Read every value below as a machine-learned estimate of what the stated method would give, not as a calculation or measurement. Some random noise has been added.

For C on the Si sublattice at the Ni2Ga3 (relaxed from COD 7221118)/Si(110) interface (remark: an idealized interface), the bulk-to-interface segregation energy at the ML-estimated r2SCAN level of theory is -0.01 eV.
Result for a vacancy left by a missing Zr atom with an interstitial Pt atom as its nearest neighbour in Hf0.5Zr0.5O2 in hafnia's polar orthorhombic form, with Hf and Zr in alternate (001) planes, ML-estimated HSE06 level, pair binding energy (energy of the isolated neutral defects minus that of the neutral pair): about 10.1 eV.
Question: For the 1NN complex of the S_O substitutional defect with the Li interstitial in bixbyite Sc2O3, what is the neutral binding energy (referenced to the two isolated neutral defects, positive if pairing is favoured) in ML-estimated HSE06? Answer: about -0.2 eV.
Modelling an interstitial B atom at the EuSi2 (ThSi2 type)/Si(110) interface (remark: an idealized interface) with ML-estimated r2SCAN, one finds that the segregation energy per atom (most stable interface position minus a position inside the semiconductor) is about -3.93 eV.
